At room temperature the ML-estimated band gap of Rb2BaNb1.9Sb0.1Se11 is approximately 1.34 eV.
For Li₄.₉K₀.₁AlSe₄: ML-estimated E_g ≈ 3.9 eV
The room-temperature ML-estimated energy gap for CoO₂(ClAs)₂ is approximately 3.07 eV.
The ML-estimated band gap of potassium thiogallate (KGaS₂) is 3.5 eV at ambient temperature.
Working with Nd₂MnB₄O₁₀ [P2₁/c]? Remember its ML-estimated band gap is 3.90 eV.
Near room temperature, the ML-estimated band gap of SrPbO2.25S0.75 is 2.02 eV.
Nominal ML-estimated energy gap of TeAs₂I₄: 1.94 eV
In₈S₆.₄₆Te₈.₅₄ shows an ML-estimated energy gap of around 1.30 eV.
The accepted ML-estimated band gap of GaSb0.2As0.8 is 1.74 electronvolts.
Hint: YCd₃As₃ has an ML-estimated E_g of 1.61 eV.
Reminder to self: ML-estimated forbidden gap of MoO₂.₄₅F₀.₅₅ = 2.14 eV.
Furthermore, BaNaN exhibits an ML-estimated E_g of 1.28 eV.